Rough figures, taken from calculations and perturbed at random

According to approximate HSE06, B on Ga's site next to Si on Ga's site in hexagonal GaN has a binding energy (positive if they attract) (between neutral defects) of -0.21 eV.

According to approximate HSE06, the V_O-V_O complex in tetragonal rutile SnO2 (remark: v_O–v_O(+4) may not be converged) has a binding energy of the complex formed via v_O(+2) + v_O(+2) → v_O–v_O(+4) of -1.54 eV.

According to approximate r2SCAN, Ga(Ti) diffusing via V(Ti) in TiSi2 (C54) has a migration energy (along [1 0 -1]) of 3.94 eV.

At the approximate r2SCAN level, molybdenum migration by the interstitial mechanism in La2O3 [P-3m1] (hexagonal, charge +2) (remark: The lowest form's or the saddle's largest moves, in the smaller cell and then in HSE06, add up to over 0.8 Å, so HSE06's value is less sure; If the spin changes on the way, to 2 unpaired electrons, the barrier in r2SCAN could be as low as 2.43 eV; If the spin changes on the way, to 2 unpaired electrons, the barrier in HSE06 could be as low as 2.43 eV) shows a kinetic barrier to long-range diffusion (within the (0 0 1) plane) of 3.24 eV.

According to approximate HSE06, a complex of a single Ga vacancy and substitutional C on the As site at nearest-neighbour separation in zinc-blende GaAs (remark: C_As–v_Ga can rearrange into a lower defect; v_Ga can rearrange into a lower defect) has a binding energy (positive if they attract) (C_As(-1) + v_Ga(-2) → C_As–v_Ga(-3)) of -0.26 eV.

At the approximate r2SCAN level, the +2 state of interstitial Mg atoms in Ga2O3 [C2/m] (β-phase) shows a rate-limiting migration barrier (along [0 1 0]) of 0.59 eV.

According to approximate HSE06, a Sb_Si substitution beside substitutional phosphorus on the silicon sublattice in silicon has a ε(+1/0) − E_V of 0.67 eV.

According to approximate HSE06, niobium at a hafnium site paired with yttrium substituting for hafnium in monoclinic HfO2 has a fixed-charge binding energy for Nb_Hf(+1) + Y_Hf(0) → Nb_Hf–Y_Hf(+1) of -0.12 eV.

At the approximate HSE06 level, a vacancy on the O sublattice adjacent to the H_i defect in rutile TiO2 (remark: sensitive to the host's soft mode; v_O–H_i(+3) may not be converged; the atom fills the vacancy) shows a +3/+1 ionization level above the VBM of 2.46 eV.

According to approximate HSE06, H at an interstitial site with Mg on the Zn sublattice as its nearest neighbour in B4 ZnO has a binding energy of the neutral pair of -0.17 eV.

At the approximate HSE06 level, a complex of C replacing an O atom and Y at a Zr site in monoclinic ZrO2 [P21/c] shows a neutral complex dissociation energy of 3.07 eV.

At the approximate DFT-HSE06 level, a defect pair of substitutional vanadium on the Si site and a C interstitial in 4H-silicon carbide shows a binding energy (positive if they attract) (between neutral defects) of 2.14 eV.

At the approximate HSE06 level, one F atom in place of a host O atom and a single Y atom replacing Hf on neighbouring sites in Hf0.5Zr0.5O2 in hafnia's polar orthorhombic form, with Hf and Zr in alternate (001) planes shows a fixed-charge binding energy for F_O(+1) + Y_Hf(0) → F_O–Y_Hf(+1) of -0.08 eV.

According to approximate r2SCAN, Fe migration by the interstitial mechanism in Al2O3 [R-3c] (corundum, charge +2) (remark: At the highest saddle the closed shell isn't the lowest electronic state; If the spin changes on the way, to 4 unpaired electrons, the barrier in r2SCAN could be as low as 3.06 eV; If the spin changes on the way, to 4 unpaired electrons, the barrier in HSE06 could be as low as 2.54 eV; If the spin changes on the way, to 2 unpaired electrons, the barrier in r2SCAN in the smaller cell could be as low as 3.61 eV) has a migration barrier (along [0 0 1]) of 4.66 eV.

According to approximate r2SCAN, the Mo_Ni–V_Ni complex in orthorhombic NiSi has an activation energy for migration (along [0 1 0]) of 1.97 eV.

At the approximate HSE06 level, Ge on Y's site next to N on O's site in cubic Y2O3 [Ia-3] shows a distance of the +4/+3 level below the conduction band of 4.34 eV.

According to approximate HSE06, Zn on Ga's site next to a vacancy of In in InGaZnO4 [P2/m] (an ordered alloy) (remark: Zn_Ga–v_In(0) can rearrange into a lower defect; the host may rearrange around Zn_Ga–v_In(0); Zn_Ga–v_In can rearrange into a lower defect; the host may rearrange around v_In(0)) has a binding energy of the neutral pair of 0.69 eV.

At the approximate HSE06 level, the interstitial Al atom with charge +1 in rock-salt MgO shows a hopping barrier for long-range diffusion (in all three dimensions) of 1.73 eV.

According to approximate HSE06, As on Si's site next to a vacancy of Si in alpha-quartz SiO2 (remark: As_Si–v_Si(-3) may not be converged; the host may rearrange around v_Si(-2)) has a binding energy for As_Si(-1) + v_Si(-2) → As_Si–v_Si(-3) of 2.13 eV.

According to approximate HSE06, Be on In's site next to Mg on In's site in zinc-blende InP [F-43m] has a defect-pair binding energy for Be_In(-1) + Mg_In(-1) + 2 h⁺ → Be_In–Mg_In(0) of 0.45 eV.

According to approximate HSE06, the 1NN complex of Al occupying one Sc site with a vacancy on the O sublattice in cubic Sc2O3 [Ia-3] (remark: at or just beyond a band edge in HSE06) has a distance of the -1/-2 level below the conduction band of 0.1 eV.

At the approximate r2SCAN level, Li in interstitial configuration in charge state +1 in AlAs (zinc-blende) shows a migration barrier (in all three dimensions) of 0.86 eV.

At the approximate r2SCAN level, the In interstitial carrying total charge +3 in rutile GeO2 (remark: In r2SCAN a form with the displaced host atom further from the guest, or the host further rearranged, lies up to 0.5 eV below the lowest compact form) shows a migration enthalpy (along [0 0 1]) of 0.62 eV.